Estimated by a model fitted to DFT

According to estimated HSE06, the In_Zr-C_i pair in monoclinic ZrO2 has an energy gain upon In_Zr(-1) + C_i(+1) → In_Zr–C_i(0) of 0.58 eV. According to ML-HSE06, the Al_Si-Li_Si complex in alpha-quartz SiO2 has a binding energy (positive if they attract) (Al_Si(-1) + Li_Si(-3) → Al_Si–Li_Si(-4)) of -2.41 eV. According to ML-predicted HSE06, a Pd_C substitution beside a B atom occupying a Si site in 4H-SiC (remark: shallow levels aren't counted) has a +1/0 charge-state transition energy above the VBM of 1.15 eV. According to surrogate HSE06, a Co_i interstitial beside a Sc atom occupying a Si site in sinoite (Si2N2O) (remark: shallow levels aren't counted) has a thermodynamic -1/-2 level above the valence band of 5.69 eV. At the ML-HSE06 level, Ni replacing a Hf atom next to Ta at a Hf site in polar orthorhombic HfO2 (remark: shallow levels aren't counted) shows a depth of the -1/-2 level below the CBM of 1.24 eV. At the ML-HSE06 level, Hf on Al's site next to interstitial Ni in α-Al2O3 (remark: shallow levels aren't counted) shows a +2/+1 thermodynamic level (from VBM) of 3.55 eV. At the ML-estimated HSE06 level, B on Ge's site next to interstitial Cl in diamond-cubic Ge (space group Fd-3m) shows a charge-conserving binding energy for B_Ge(-1) + Cl_i(+1) → B_Ge–Cl_i(0) of 0.67 eV. According to surrogate HSE06, Sc at a site normally held by Ga and an extra Ga atom between lattice sites on neighbouring sites in β-Ga2O3 has a binding energy (positive if they attract) (Sc_Ga(0) + Ga_i(+3) → Sc_Ga–Ga_i(+3)) of 0.37 eV. At the estimated r2SCAN level, interstitial As atoms [-1] in Sc2O3 (bixbyite) shows a migration barrier of 1.21 eV. At the estimated HSE06 level, Nb on Zn's site next to interstitial Zn in wurtzite ZnO (remark: shallow levels aren't counted) shows a ε(+2/+1) referenced to the valence band edge of 2.27 eV. At the ML-HSE06 level, germanium substituting for aluminum beside arsenic at an aluminum site in wurtzite AlN (remark: shallow levels aren't counted) shows a position of the +1/-1 level above the VBM of 4.38 eV. According to ML-predicted HSE06, the 1NN complex of Y occupying one Ga site with an extra Ga atom between lattice sites in wurtzite GaN has an energy gain upon Y_Ga(0) + Ga_i(+1) + 2 e⁻ → Y_Ga–Ga_i(-1) of 0.54 eV. According to estimated HSE06, Co migration by the interstitial mechanism in GaP (space group F-43m) (zinc-blende, charge 0) has a long-range migration barrier of 0.4 eV. At the ML-predicted HSE06 level, a nearest-neighbor pair of Nb replacing a Sn atom and Cd in place of one Sn atom in rutile SnO2 shows a pair binding energy at total charge -1 of 1.4 eV. According to estimated r2SCAN, Nb interstitial in charge state +2 in HfSiO4 (space group I41/amd) (zircon-type) has an activation energy for migration of 0.51 eV. At the estimated HSE06 level, a nearest-neighbor pair of a Zr atom occupying a Hf site and Sc substituting for Hf in HfZrO4 (space group Pc) (an ordered alloy) (remark: shallow levels aren't counted) shows a ε(-1/-2) above the valence band maximum of 5.43 eV.